A fitted model's guesses for real and hypothetical materials (not simulated directly).

amorphous Co63B28P9 / ML-r²SCAN (remark: a learned potential made the glass) / density: 7.7 g/cm3
monoclinic cupric chloride (CuCl2) (space group C2/m, monoclinic) / ML-r²SCAN+rVV10 / shear modulus μ: 12 GPa
orthorhombic Rb2Hf3Te6(Te2) (space group Cmcm, orthorhombic), (110) facet / ML-r²SCAN / surface formation energy: 0.2 J/m²
cubic indium germanate, magnesium-on-indium substitution (Mg_In) / ML-r²SCAN with HSE06 band edges (remark: further charges may be stable) / transition level ε(0/−) measured from the VBM: 1.0 eV
junction between MgS0.75Te0.25 and Ge0.875Sn0.125 (substrate: InP(001)) / ML-HSE06+SOC (remark: this method failed a lab check) / ΔEc (second layer relative to the first layer): -0.9 eV
solid solution of strontium in iridium at a temperature of 600 K / ML-r²SCAN / grain boundary segregation free energy: -2.3 eV
AuGa2 (space group Fm-3m), Ga and Au on each other's sites, charge: 0 / ML-r²SCAN / ΔE for site exchange of a nearby atom pair: 1.0 eV
triclinic H14C5N6O9 (space group P1, triclinic), (2-15) facet / ML-r²SCAN+rVV10 / IP: 6.4 eV
rhombohedral gallia (Ga2O3) (space group R-3c, rhombohedral), carbon-on-gallium substitution (C_Ga) / ML-PBE0 (remark: further charges may be stable) / transition level ε(0/−) measured from the VBM: 4.8 eV
a-Mg0.7Al0.3O1.15 on In2AsP / ML-r²SCAN with hybrid band edges (remark: a learned potential made the glass; this method failed a lab check) / CBO (insulator minus the semiconductor): 2.7 eV
tetragonal Rb3Na3MgBeF10 (space group I-4m2, tetragonal) / ML-HSE / estimated band gap Eg: 8.5 eV
glassy SiTiTaScOxNy (Si:Ti:Ta:Sc = 49:35:11:5, O:N = 94:6) / ML-r²SCAN (remark: a learned potential made the glass) / ΔEf: -2.8 eV per atom